glassy Si$_{0.57}$Ba$_{0.36}$Al$_{0.07}$O$_{x}$
functional: ML-r2SCAN+rVV10
remark: a learned potential made the glass
density ρ: 3.76 g/cm3

amorphous Se34S30Ta36
functional: ML-r2SCAN+rVV10
remark: a learned potential made the glass
density ρ: 7.81 g/cm3

amorphous In58Al28Ga14 oxide
functional: ML-r2SCAN+rVV10
remark: a learned potential made the glass
density ρ: 5.75 g/cm3

glassy Hf$_{0.56}$Si$_{0.16}$P$_{0.15}$Zr$_{0.13}$O$_{x}$
functional: ML-r2SCAN+rVV10
remark: a learned potential made the glass
density ρ: 6.49 g/cm3

glassy aluminum silicon oxynitride (Al$_{0.51}$Si$_{0.49}$O$_{0.698}$N$_{0.698}$)
functional: ML-r2SCAN+rVV10
remark: a learned potential made the glass
density ρ: 2.98 g/cm3

amorphous Zr43Ga21Se36
functional: ML-r2SCAN+rVV10
remark: a learned potential made the glass
density ρ: 6.01 g/cm3

amorphous Al56Zr18Hf15Si11 oxide
functional: ML-r2SCAN+rVV10
remark: a learned potential made the glass
density ρ: 4.69 g/cm3

amorphous Sn89Te8In3 oxide
functional: ML-r2SCAN+rVV10
remark: a learned potential made the glass
density ρ: 6.46 g/cm3

glassy Te$_{0.58}$S$_{0.23}$In$_{0.13}$Si$_{0.06}$
functional: ML-r2SCAN+rVV10
remark: a learned potential made the glass
density ρ: 5.00 g/cm3

amorphous Bi64Ge21Ti15 oxide
functional: ML-r2SCAN+rVV10
remark: a learned potential made the glass
density ρ: 7.27 g/cm3

amorphous Ge49Sb23S28
functional: ML-r2SCAN+rVV10
remark: a learned potential made the glass
density ρ: 4.73 g/cm3

melt-quenched amorphous Zr$_{0.71}$Zn$_{0.28}$Co$_{0.01}$
functional: ML-r²SCAN
remark: a learned potential made the glass
density ρ: 6.75 g/cm3

glassy silicon magnesium oxynitride (Si$_{0.79}$Mg$_{0.21}$O$_{0.369}$N$_{0.948}$)
functional: ML-r2SCAN+rVV10
remark: a learned potential made the glass
density ρ: 2.92 g/cm3

glassy germanium zirconium oxide (Zr/(Ge+Zr) = 0.15)
functional: ML-r2SCAN+rVV10
remark: a learned potential made the glass
density ρ: 3.90 g/cm3

amorphous Se61Hf22Ti11Bi6 oxide
functional: ML-r2SCAN+rVV10
remark: a learned potential made the glass
density ρ: 5.28 g/cm3

amorphous Zr57La29Ti14 oxide
functional: ML-r2SCAN+rVV10
remark: a learned potential made the glass
density ρ: 5.55 g/cm3